orthorhombic VMn2SrAsO10 (Fdd2, orthorhombic), at 300 kelvin / ML-r2SCAN+U / 90% thermal conductivity accumulation frequency 262 1/cm
cubic Sm3KF10 (Fm-3m, cubic), at 300 kelvin / ML-r2SCAN / 90% thermal conductivity accumulation frequency 122 1/cm
triclinic CrMn2TbLa6O16 (P-1, triclinic), at 300 kelvin / ML-r2SCAN+U / 90% thermal conductivity accumulation frequency 187 1/cm
rhombohedral NbTa3K4O12 (R-3m, rhombohedral), at 300 kelvin / ML-r2SCAN / 90% thermal conductivity accumulation frequency 279 1/cm
Zn3CoGa8O16 (P-4m2), at 300 K / ML-r2SCAN+U / 90% thermal conductivity accumulation frequency 155 1/cm
monoclinic PdBa4O6 (P21/m, monoclinic), at 300 kelvin / ML-r2SCAN / 90% thermal conductivity accumulation frequency 170 1/cm
FrPH (P1), at 300 K / ML-r2SCAN / 90% thermal conductivity accumulation frequency 50.4 1/cm
tetragonal Ni3Sr2O8 (P4/mmm, tetragonal), at 300 kelvin / ML-r2SCAN+U / 90% thermal conductivity accumulation frequency 223 1/cm
rhombohedral ScZn2BiS6 (R3, rhombohedral), at 300 kelvin / ML-r2SCAN / 90% thermal conductivity accumulation frequency 95 1/cm
trigonal Mg2BeAsP (P3m1, trigonal), at 300 kelvin / ML-r2SCAN / 90% thermal conductivity accumulation frequency 205 1/cm
monoclinic Cu3CrP4O16 (Pm, monoclinic), at 300 kelvin / ML-r2SCAN+U / 90% thermal conductivity accumulation frequency 174 1/cm
orthorhombic PbTi2MgO6 (Amm2, orthorhombic), at 300 kelvin / ML-r2SCAN / 90% thermal conductivity accumulation frequency 411 1/cm